Surrogate-model predictions

formula; functional; ideal work of separation (W_sep) [J/m^2]
cubic ThN(111)/tetragonal InBi(001) interface; ML-estimated r2SCAN+rVV10; 1.79